# Neural-network predictions for real and hypothetical materials

ML-r2SCAN+rVV10 predicts that AuAl15Bi8P8 (space group Pmmm) has a Young's modulus (Y) of 79 GPa.